Properties predicted by machine learning (not calculations)

a-(TeO<sub>2</sub>)<sub>0.52</sub>(HfO<sub>2</sub>)<sub>0.48</sub> by ML-r2SCAN meta-GGA (remark: a learned potential made the glass) -> ε<sub>s</sub> 16.9
amorphous 43.4TiO<sub>2</sub>·14.3La<sub>2</sub>O<sub>3</sub>·24SiO<sub>2</sub>·18.3HfO<sub>2</sub> by ML-r2SCAN meta-GGA (remark: a learned potential made the glass) -> ε<sub>s</sub> 18.7
amorphous Sn66Al25Ga9 oxide by ML-r2SCAN meta-GGA (remark: a learned potential made the glass) -> ε<sub>s</sub> 13.2
a-Si<sub>0.7</sub>Sn<sub>0.26</sub>Al<sub>0.04</sub>O<sub>1.515</sub>N<sub>0.31</sub> by ML-r2SCAN meta-GGA (remark: a learned potential made the glass) -> ε<sub>s</sub> 7.36